Approximate values from a learned model for real and hypothetical materials (not calculations).

1L-phosphorene contacted by Hf(0001) was studied in ML-r2SCAN+rVV10 with HSE06 band edges (remark: this method failed a lab check), where its electron barrier height equals 0.79 eV.